Learned estimates of DFT results for possibly hypothetical materials (not simulated directly):

Calculations on MgPbO3 [R3c] with ML-r²SCAN yield a minimum lattice thermal conductivity of 1.22 W/(m K). Calculations on Bi$_{2}$Pd$_{2}$TiMg [I-42d] with ML-r²SCAN yield a minimum lattice thermal conductivity of 0.565 W/(m K). With ML-r²SCAN, we obtain for CuP16Pd7 [P-1] (remark: probably metallic, and in good metals electrons carry most of the heat) a minimum lattice thermal conductivity of 1.15 W/(m K). With ML-r²SCAN, we obtain for PtPd$_{6}$Mo$_{2}$ [C2/m] (remark: probably metallic, and in good metals electrons carry most of the heat) a minimum lattice thermal conductivity of 0.96 W/(m K). Calculations on CsTlAg2Se6 [R-3] with ML-r²SCAN+rVV10 yield a minimum lattice thermal conductivity of 0.312 W/(m K). Calculations on Cs$_{3}$CO$_{3}$Cl [Pnma] with ML-r²SCAN+rVV10 yield a minimum lattice thermal conductivity of 0.383 W/(m K). Calculations on CaIn2Se4 [I-4] with ML-r²SCAN+rVV10 yield a minimum lattice thermal conductivity of 0.316 W/(m K). With ML-r²SCAN, we obtain for Hf3Mn2Ga4 [C2/m] (remark: probably metallic, and in good metals electrons carry most of the heat) a minimum lattice thermal conductivity of 0.85 W/(m K). With ML-r²SCAN+U, we obtain for FeBa$_{4}$O$_{5}$ [C2/m] a minimum lattice thermal conductivity of 0.721 W/(m K). With ML-r²SCAN, we obtain for Be$_{6}$Mn$_{2}$As [C2/m] (remark: probably metallic, and in good metals electrons carry most of the heat) a minimum lattice thermal conductivity of 2.03 W/(m K). Calculations on Pd$_{12}$Er$_{2}$Sb$_{7}$ [P-6] with ML-r²SCAN (remark: probably metallic, and in good metals electrons carry most of the heat) yield a minimum lattice thermal conductivity of 0.547 W/(m K). With ML-r²SCAN+U, we obtain for NbBi$_{2}$NaO$_{6}$ [Pa-3] a minimum lattice thermal conductivity of 0.807 W/(m K). With ML-r²SCAN, we obtain for orthorhombic CoNiMo4C3 (cobalt nickel molybdenum carbide) [Cmcm] (remark: probably metallic, and in good metals electrons carry most of the heat) a minimum lattice thermal conductivity of 1.73 W/(m K). Calculations on Bi24ZrSb7Se48 [P1] with ML-r²SCAN+rVV10 yield a minimum lattice thermal conductivity of 0.302 W/(m K). With ML-r²SCAN+rVV10, we obtain for Ba3As2O8 [P-3m1] a minimum lattice thermal conductivity of 0.84 W/(m K). Calculations on Au$_{2}$ReLa$_{2}$ [C2/m] with ML-r²SCAN (remark: probably metallic, and in good metals electrons carry most of the heat) yield a minimum lattice thermal conductivity of 0.385 W/(m K).